These calculated values have been blurred a little, so none is exact

hexagonal GeO$_{2}$, Hf–N defect pair (Hf$_\text{Ge}$–N$_\text{O}$)
functional: approximate HSE06
remark: the host may rearrange around Hf_Ge–N_O(+2); the host may rearrange around N_O(+2)
binding energy (positive if they attract) (Fermi level at the host's own trapped hole's level): 0.68 eV

wurtzite AlN, S–vacancy defect pair (S$_\text{N}$–v$_\text{N}$)
functional: approximate HSE06
binding energy (positive if they attract) (between neutral defects): 2.21 eV

4H-SiC [P6$_{3}$mc], Sc–C defect pair (Sc$_\text{Si}$–C$_\text{i}$)
functional: approximate HSE06
binding energy (positive if they attract) (Sc_Si(-1) + C_i(+1) → Sc_Si–C_i(0)): 1.1 eV

tetragonal SrTiO$_{3}$ [I4/mcm], Al–vacancy defect pair (Al$_\text{Ti}$–v$_\text{O}$)
functional: approximate HSE06
remark: sensitive to the host's soft mode; the perfect host can distort, which the reference lacks
binding energy (positive if they attract) (Al_Ti(-1) + v_O(+2) → Al_Ti–v_O(+1)): 0.04 eV

zinc-blende ZnS [F$\bar{4}$3m], Cl–vacancy defect pair (Cl$_\text{S}$–v$_\text{Zn}$)
functional: approximate HSE06
remark: the host may rearrange around Cl_S–v_Zn(+1)
binding energy (positive if they attract) (Cl_S(+1) + v_Zn(0) → Cl_S–v_Zn(+1)): 0.24 eV

baddeleyite (ZrO$_{2}$), Ge–vacancy defect pair (Ge$_\text{Zr}$–v$_\text{Zr}$)
functional: approximate HSE06
remark: Ge_Zr–v_Zr(-4) may not be converged; v_Zr can rearrange into a lower defect
binding energy (positive if they attract) (Ge_Zr(0) + v_Zr(-4) → Ge_Zr–v_Zr(-4)): 0.19 eV

alpha-Al2O3 [R-3c], Ca on Al's site next to Ge on Al's site
functional: approximate HSE06
binding energy (positive if they attract) (Ca_Al(+1) + Ge_Al(+1) → Ca_Al–Ge_Al(+2)): 0.28 eV

hexagonal GaN, In–Mn defect pair (In$_\text{Ga}$–Mn$_\text{Ga}$)
functional: approximate HSE06
binding energy (positive if they attract) (In_Ga(0) + Mn_Ga(0) → In_Ga–Mn_Ga(0)): 0.1 eV

monoclinic HfZrO$_{4}$ [Pc], Sr–W defect pair (Sr$_\text{Hf}$–W$_\text{Hf}$), ordered alloy phase
functional: approximate HSE06
binding energy (positive if they attract) (Sr_Hf(-2) + W_Hf(+1) → Sr_Hf–W_Hf(-1)): 0.47 eV

β-Si$_{3}$N$_{4}$, O–vacancy defect pair (O$_\text{N}$–v$_\text{Si}$)
functional: approximate HSE06
remark: O_N–v_Si can rearrange into a lower defect; v_Si(-4) may not be converged; v_Si can rearrange into a lower defect
binding energy (positive if they attract) (O_N(+1) + v_Si(-4) → O_N–v_Si(-3)): 4.66 eV

monoclinic HfO$_{2}$, Si–N defect pair (Si$_\text{Hf}$–N$_\text{i}$)
functional: approximate HSE06
remark: N_i can rearrange into a lower defect
binding energy (positive if they attract) (Si_Hf(+1) + N_i(+3) + h⁺ → Si_Hf–N_i(+5)): 2.49 eV

diamond cubic Si, Sn–Zn defect pair (Sn$_\text{Si}$–Zn$_\text{Si}$)
functional: approximate HSE06
binding energy (positive if they attract) (Sn_Si(0) + Zn_Si(-1) → Sn_Si–Zn_Si(-1)): 0.82 eV

alpha-quartz SiO$_{2}$ [P3$_{2}$21], C–Cu defect pair (C$_\text{Si}$–Cu$_\text{i}$)
functional: approximate HSE06
remark: C_Si–Cu_i can rearrange into a lower defect
binding energy (positive if they attract) (C_Si(0) + Cu_i(+2) → C_Si–Cu_i(+2)): 1.21 eV

beta-Ga$_{2}$O$_{3}$, Li–N defect pair (Li$_\text{Ga}$–N$_\text{O}$)
functional: approximate HSE06
binding energy (positive if they attract) (Li_Ga(0) + N_O(+1) → Li_Ga–N_O(+1)): 2.62 eV

cubic MgO [Fm$\bar{3}$m], Al–Sc defect pair (Al$_\text{Mg}$–Sc$_\text{Mg}$)
functional: approximate HSE06
binding energy (positive if they attract) (between neutral defects): -0.48 eV

cassiterite (SnO$_{2}$), Sb–vacancy defect pair (Sb$_\text{Sn}$–v$_\text{Sn}$)
functional: approximate HSE06
remark: the host may rearrange around Sb_Sn–v_Sn(0); Sb_Sn–v_Sn can rearrange into a lower defect; v_Sn(0) can rearrange into a lower defect; the host may rearrange around v_Sn(0); v_Sn can rearrange into a lower defect
binding energy (positive if they attract) (between neutral defects): 1.49 eV